Compound; Symmetry; Method; Remark; Result
monoclinic Cs2FHSe; P2_1/m; ML-r2SCAN+rVV10 shifted to the HSE06 gap; -; estimated energy difference ΔE (absorption onset minus band gap) 0.13 eV
monoclinic Ba3Pt2Sb4; C2/m; ML-r2SCAN+rVV10; probably metallic, and in good metals electrons carry most of the heat; minimum phonon thermal conductivity 0.39 W m⁻¹ K⁻¹